Properties predicted by machine learning for materials that may not exist (not first-principles results):

AlSbSe3 [Cmc2_1, #36] by ML-HSE06, on the structure from r²SCAN+rVV10 → HSE06 electronic dielectric constant 8.2
glassy Ge14Si8Se78 by ML-DFT (r2SCAN) (remark: a learned potential made the glass) → dielectric constant κ (static) 7.21
C5H4CuO4 [P41212] by ML-r²SCAN+rVV10 → bulk modulus B 27.7 GPa
BaSb2S6 (201) surface [Pnma, #62] by ML-DFT (r2SCAN) → IP 5.29 eV
Ca3In2Ta9 [P-42_1c, #114], neutral Ta vacancy, Ta-rich by ML-DFT (r2SCAN) → E_f 1.73 eV
Sr3W2O7 (001) surface [I4/mmm, #139] by an ML model of the study of adsorption in HSE06 (starting from r²SCAN's structures) → adsorption energy E_ads of H at the HSE06 level -0.20 eV
MgZn2Sb5Pt5Au6 [R3, #146], Mg vacancy (V_Mg) diffusion, path: the easiest by ML-r²SCAN on a learned potential's paths → diffusion barrier 2.03 eV
P63/mmc WS2(0001) on Fdd2 Sr3As4(010) by ML-r²SCAN+rVV10 with HSE06 band edges → band offset VBM(WS2) − VBM(Sr3As4) -0.73 eV
glassy 45SiO2·38BaO·17GeO2 by ML-r²SCAN+rVV10 (remark: a learned potential made the glass) → E 53 GPa
ML GaTe on a W(110) electrode by ML-r²SCAN+rVV10 → rigid work of separation 1.35 J/m2
glassy Ge29Se24S47 by ML-hybrid DFT (HSE06) (remark: a learned potential made the glass) → predicted energy gap excluding band tails 2.81 eV
PrRhTe (110) surface [F-43m, #216] by ML-DFT (r2SCAN) → specific surface energy 0.89 J/m2
Cu2ThSe3 [P-1, #2] by ML-DFT (r2SCAN) → predicted band-gap energy 1.28 eV
In2La4O9 [Pbam, #55], Fe substitutional on La, in the growth that favours it most by ML-r²SCAN with HSE06 band edges (remark: further charges may be stable) → defect formation energy at mid-gap 1.63 eV
Ti4Ni3Si5 (122) surface [Amm2, #38] by ML-DFT (r2SCAN) → specific surface energy 1.98 J/m2
YZr11P16 [Pm] by ML-DFT (r2SCAN) → G-modulus 75 GPa
LiCa3TcO6 [R-3c] by ML-DFT (r2SCAN) → G-modulus 58 GPa
Pmc21 AlGaN2(100) [wurtzite (11-20)] on Pnma NaMgF3(010), fit 2 by ML-r²SCAN+rVV10 (remark: this method failed a lab check) → work of interfacial separation 2.18 J/m2
Ta3Ag6RhF24 [P-1, #2] by ML-DFT (r2SCAN) → m_h 20.9 m_0
Co3GeTe4 (010) surface [Pmn2_1, #31] by ML-DFT (r2SCAN) → specific surface energy 0.35 J/m2
Sr2Bi2Te5 [P-3m1, #164] by ML-r²SCAN+rVV10 → m_h 0.68 m_0
ordered Ca3BiAs0.5P0.5 [P2_1/c, #14], Li substitutional on Ca by ML-r²SCAN+rVV10 with HSE06 band edges (remark: further charges may be stable) → (-1/0) defect level above the top of the valence band 0.18 eV
Ba3CuF6 [P2_1/c, #14] by ML-DFT (r2SCAN) → effective mass of electrons 2.01 m_0
ZrIr3 on top of diamond(100) by ML-DFT (r2SCAN) → energy per unit interface area 4.08 J/m2
Pt2Ga3 on GaN(000-1) by ML-r²SCAN with HSE06 band edges (remark: this method failed a lab check) → electron Schottky barrier 1.23 eV
SrMg6Cu6 [Immm, #71] by ML-DFT (r2SCAN) → bulk modulus B 63 GPa
β-Ga2O3/β-Ga1.75Al0.25O3 heterojunction on a (010) β-AlIn0.25Ga0.75O3 substrate by an ML model of a dielectric-dependent hybrid+SOC (remark: this method failed a lab check) → band offset CBM(β-Al0.25Ga1.75O3) − CBM(β-Ga2O3) 0.25 eV
PdGeS3 [C2/m], N on S's site by ML-hybrid DFT (HSE06) (remark: further charges may be stable) → (-1/0) defect level above the top of the valence band 1.05 eV
Cs2Li2PaS4 [C2/m], (11-1) surface by ML-r²SCAN+rVV10 → specific surface energy 0.47 J/m2
Mo2FeCo4B2 [Pmmn, #59] by ML-DFT-PBEsol → room-temperature resistivity 64 μΩ·cm
CuZn(110) in contact with rutile-structured RuO2(100) by ML-r²SCAN+rVV10 (remark: this method failed a lab check) → work of separation (WoS) 2.00 J/m2
RuSiO4 [Cmcm, #63] by ML-DFT (r2SCAN) → static ε_r 11.3